Within ML-DFT (r2SCAN), Fe₂Rh₅SiB₂ (Pmmm) is found to have a bulk modulus B of 243 GPa.
Within ML-r²SCAN with hybrid band edges, the GaN–amorphous As₂Si₂O₉ interface (remark: a learned potential made the glass; this method failed a lab check) is found to have a CBO (As₂Si₂O₉ − GaN) of 2.43 eV.